Estimates for ideal, clean interfaces

Calculations on Pm-3m RuAl(110) on C2/c BiVO4(110) with ML-r2SCAN+rVV10 (remark: this method failed a lab check: work of separation) yield a work of separation of 1.36 J m⁻².

With ML-r2SCAN+rVV10, we obtain for the cubic Nb3Au(100)/orthorhombic Ca2GeO4(100) interface (remark: this method failed a lab check: work of separation) a work of separation of 1.55 J m⁻².